Learned estimates of DFT results

compound, method, remark, hole barrier [eV]
c-BN(001) covered by LaZn5, ML-r2SCAN with HSE06 band edges, this method failed a lab check, 2.64
InAlAs2(001) covered by Ti3Pd5, ML-r2SCAN with HSE06 band edges, this method failed a lab check, 0.81
Ni2In on AlAs(001), ML-r2SCAN with HSE06 band edges, this method failed a lab check, 1.07
N-terminated diamond(100) covered by V3Sn, ML-r2SCAN with HSE06 band edges, this method failed a lab check, 2.09